# Output of a DFT surrogate for known or invented materials

As4 Be1 Mg1 Sn2 [I-4, no. 82], Lu-for-Sn substitution, in the growth that favours it most; ML-r²SCAN+rVV10 with HSE06 band edges (remark: further charges may be stable); formation energy with Fermi level in mid gap 1.72 eV
SiGe(110) with an YIr2 overlayer; ML-r2SCAN; interface energy 0.09 J/m²
AlDyO3 deposited on SiGe; ML-r²SCAN with hybrid band edges (remark: a learned potential made the glass; this method failed a lab check; 4f levels left out); electron barrier 2.23 eV
Ba2 Co1 O7 Si2 [P-42_1m, no. 113]; ML-r²SCAN+U and HSE06; static dielectric constant 8.0
Ag1 In8 La2 [Pbam, no. 55]; ML-r2SCAN; plasma frequency 3.96 eV
Ca1 Mg1 O6 Ti2 [C2/c, no. 15]; ML-r²SCAN+U; mean linear thermal expansion at 300 K 8.4 ppm/K
V2ReGe [Fm-3m]; ML-PBEsol; shear modulus 90 GPa
amorphous Ta47Al33Zr20 oxide; ML-r²SCAN+rVV10 (remark: a learned potential made the glass); formation energy -3.20 eV/atom
Li2 Sc2 Se6 Zr1 [C2/m, no. 12], at 300 K; ML-r2SCAN; isotopically pure lattice thermal conductivity 2.12 W/(m K)
Ba2 O1 Se1 [Pmmn, no. 59]; ML-HSE06; electronic permittivity 4.32
Ga1 Mn1 Sc3 Te7 [P6_3, no. 173]; ML-HSE06; electronic permittivity 10.2
a-Al0.57Si0.43O1.59N0.08; ML-r2SCAN (remark: a learned potential made the glass); estimated gap with tail states 3.96 eV
rhombohedral GeTe(11-20)/tetragonal SnO(001) heterojunction; ML-r²SCAN+rVV10 with HSE06 band edges; valence offset (film less substrate) 0.01 eV
Ga1 In3 Sb4 [P1, no. 1], neutral Ga vacancy defect, Ga-rich; ML-r2SCAN; formation energy 2.08 eV
Ga4 Ir3 La3 S9 [P2_13, no. 198]; ML-r²SCAN and r²SCAN+rVV10; static dielectric constant 20.2
Cr4 Na1 [C2, no. 5], (1 0 0) surface; ML-r2SCAN; surface energy 0.59 J/m2
amorphous Al–Ta–O–N (35.8 at.% Al, 6.3 at.% Ta, 34.7 at.% O and 23.2 at.% N); an ML model of a learned potential; density 4.19 g/cm³
C4 Ge2 Mg1 N4 Zn1 Zr8 [P3, no. 143], (01-11) surface; ML-r2SCAN; surface energy 1.66 J/m2
monolayer InSe on ZrTe2; ML-r²SCAN+rVV10; unrelaxed work of separation 0.26 J/m²
TiN(100) contact to monolayer Bi2Te3; ML-r²SCAN+rVV10 with HSE06 band edges (remark: this method failed a lab check); electron barrier -0.89 eV
amorphous Si53Zr47 oxynitride with 15% N; ML-r2SCAN (remark: a learned potential made the glass); static dielectric constant 11.7
Mn3Te6Pb9Se2Br8 [P-6c2]; ML-r²SCAN+rVV10; hole mass 0.58 m_e
B4 Mg1 Os1 [Cmmm, no. 65]; ML-r2SCAN; estimated band gap 0.00 eV
Al2 Ca1 Hf1 Li2 Rh2 [P-3m1, no. 164]; ML-r2SCAN; formation energy -0.59 eV/atom
Au3Y/ZrO2 gate stack; ML-r2SCAN (remark: a learned potential made the glass; this method failed a lab check); effective work function 3.92 eV
Mg1 O6 Sn2 Zn1 [Pmn2_1, no. 31], (0 1 0) surface, from the bulk band edges; ML-r2SCAN; ionization energy 7.53 eV
Ni(001)–HfGeO4(001) interface; ML-r²SCAN+rVV10 with HSE06 band edges; electron barrier 2.07 eV
C5 Cs1 S5 [Pnma, no. 62]; ML-r²SCAN+rVV10 (remark: without LO-TO splitting); highest zone-center phonon frequency 1439 cm-1
F8 Rb1 Ti2 V1 [P-1, no. 2]; ML-r²SCAN+U; mean electron effective mass 13.3 m_e
a-Ge0.8Y0.14Al0.06O1.24N0.44; ML-r²SCAN+rVV10 (remark: a learned potential made the glass); density 4.59 g/cm³
Au1 Si3 Sn4 [P4/mmm, no. 123], (0 0 1) surface; ML-r2SCAN; work function 4.36 eV
HfN (hafnium(III) nitride) [Fm-3m, no. 225], (1 1 1) surface; ML-r2SCAN; work function 4.29 eV